Estimates from a network trained on simulations for possibly hypothetical materials (not first-principles results)

When a P4_2/mnm TaO2(100)/R-3 ZnSnF6(01-12) stack is calculated with ML-r²SCAN+rVV10 with HSE06 band edges (remark: this method failed a lab check), the electron injection barrier is 0.4 eV.
When amorphous Sb-Se-S (41 at.% Se and 5 at.% S, balance Sb) is calculated with ML-r²SCAN+rVV10 (remark: a learned potential made the glass), the formation energy is -0.1 eV atom⁻¹.
We ran ML-r²SCAN+rVV10 on amorphous Pb37Se36Bi27 oxide (remark: a learned potential made the glass) and found that its formation energy is -1.3 eV atom⁻¹.
When the (110) surface of Fe2O3 in C2/m is calculated with ML-DFT-r2SCAN, the ionization potential is 6.3 eV.
We ran ML-r²SCAN+rVV10 on ML GeS on a Sb(01-12) electrode and found that its energy per unit area to separate the interface into unrelaxed slabs is 0.4 J/m^2.
We ran ML-DFT-r2SCAN on triclinic Mg2PbNbO5N(0 1 -1) surface in P-1 and found that its γ_surf is 0.7 J/m^2.
We ran an ML model of a dielectric-dependent hybrid + spin-orbit coupling on a CaTi0.25Zr0.75O3/KTaO3 heterostructure grown on Ba0.5Pb0.5SnO3(001) (remark: this method failed a lab check) and found that its valence band offset (CaZr0.75Ti0.25O3 relative to KTaO3) is -0.3 eV.
When the a-Be0.6Ge0.4O1.2N0.13–InAs interface is calculated with ML-r²SCAN with hybrid band edges (remark: a learned potential made the glass; this method failed a lab check), the conduction band offset (CBO, Be0.6Ge0.4O1.2N0.13 minus InAs) is 2.8 eV.